Within ML-HSE06, tetragonal Ca2U3Ag6Pb4S18 [P4mm, No. 99] is found to have an estimated bandgap energy of 1.04 eV.
the single-layer SnS/Zn(10-10) interface was studied in ML-r²SCAN+rVV10, where its ideal work of separation (unrelaxed) equals 0.52 J m-2.
Within ML-r2SCAN, hexagonal LuIn4N5 [P63mc, No. 186] is found to have a formation energy of -0.45 eV/atom.
Within ML-r2SCAN, the (100) surface of monoclinic NaSi2AgO5 [P21, No. 4] is found to have an ionization potential of 5.11 eV.